Machine-learning estimates, not calculations

With ML-estimated HSE06, we obtain for diffusion of interstitial Sr in bixbyite indium(III) oxide (q = +2) a migration barrier of 1.66 eV.
Calculations on diffusion of interstitial Au in zinc-blende boron nitride (q = +1) with ML-r2SCAN yield a migration barrier of 0.95 eV.